* Rb2MgGeTe4 (I-42m): ML-r2SCAN+rVV10 (remark: without LO-TO splitting) top optical phonon 268 cm⁻¹